{"formula": "AgF6InSn", "sg": "P312, no. 149", "xc": "ML-r2SCAN meta-GGA", "hole eff. mass [m_0]": 3.8}
{"formula": "C16H12FNO", "sg": "P-1, no. 2", "xc": "ML-r²SCAN+rVV10", "hole eff. mass [m_0]": 8.7}
{"formula": "C12H10Tl2O16", "sg": "Cm, no. 8", "xc": "ML-r²SCAN+rVV10", "hole eff. mass [m_0]": 5.8}
{"formula": "O5Se2Sr", "sg": "P2_1/c, no. 14", "xc": "ML-r2SCAN meta-GGA", "hole eff. mass [m_0]": 6.7}
{"formula": "InAl2As3", "sg": "Cc", "xc": "ML-HSE06 with spin-orbit coupling where it matters, averaged at 300 K, over all directions", "avg. m_h* at the HSE06 level [m_0]": 0.51}
{"formula": "H14OP8SW4", "sg": "P-1, no. 2", "xc": "ML-r²SCAN+rVV10", "hole eff. mass [m_0]": 4.4}
{"formula": "Cl18Hf5I12Sr5", "sg": "C2/m, no. 12", "xc": "ML-r²SCAN+rVV10", "hole eff. mass [m_0]": 3.3}
{"formula": "Ga7InS3Sc2Se8", "sg": "P-1, no. 2", "xc": "ML-r²SCAN+rVV10", "hole eff. mass [m_0]": 1.10}
{"formula": "AuClF8Rb2", "sg": "Immm, no. 71", "xc": "ML-r2SCAN meta-GGA", "hole eff. mass [m_0]": 9.9}
{"formula": "Cu3K7O8", "sg": "P-1, no. 2", "xc": "ML-r2SCAN meta-GGA", "hole eff. mass [m_0]": 16.6}
{"formula": "C15H10BrClO3", "sg": "P-1, no. 2", "xc": "ML-r²SCAN+rVV10", "hole eff. mass [m_0]": 8.4}
{"formula": "Cl6Cs2GePb", "sg": "Fm-3m, no. 225", "xc": "ML-r²SCAN+rVV10", "hole eff. mass [m_0]": 0.175}
{"formula": "BaF7InZn", "sg": "P2_1/c, no. 14", "xc": "ML-r2SCAN meta-GGA", "hole eff. mass [m_0]": 15.2}
{"formula": "Bi8F6Si", "sg": "I4mm, no. 107", "xc": "ML-r2SCAN meta-GGA", "hole eff. mass [m_0]": 0.54}
{"formula": "ordered MgSe0.8S0.2", "sg": "R-3m, no. 166", "xc": "ML-r2SCAN meta-GGA", "hole eff. mass [m_0]": 0.96}
{"formula": "Au2S3SeSiSr", "sg": "P1, no. 1", "xc": "ML-r²SCAN+rVV10", "hole eff. mass [m_0]": 0.46}
{"formula": "H13C13N3", "sg": "P21/c", "xc": "ML-r²SCAN+rVV10", "hole eff. mass [m_0]": 6.6}
{"formula": "CoNaO4Pa", "sg": "Imma, no. 74", "xc": "ML-r²SCAN+U", "hole eff. mass [m_0]": 4.6}
{"formula": "O6Sr2TiW", "sg": "I4/mmm, no. 139", "xc": "ML-r²SCAN+U", "hole eff. mass [m_0]": 2.32}
{"formula": "Hf3Mn2O8", "sg": "C2/m, no. 12", "xc": "ML-r²SCAN+U", "hole eff. mass [m_0]": 5.8}
{"formula": "Na2PtTe2", "sg": "Cmc21", "xc": "ML-r²SCAN+rVV10", "hole eff. mass [m_0]": 1.05}
{"formula": "Sr2DyCu2GaO7", "sg": "Ima2", "xc": "ML-r2SCAN meta-GGA", "hole eff. mass [m_0]": 0.60}
{"formula": "Cl2F2Hf", "sg": "Immm, no. 71", "xc": "ML-r²SCAN+rVV10", "hole eff. mass [m_0]": 1.54}
{"formula": "Cs2I8Sr3", "sg": "C2/m, no. 12", "xc": "ML-r²SCAN+rVV10", "hole eff. mass [m_0]": 6.0}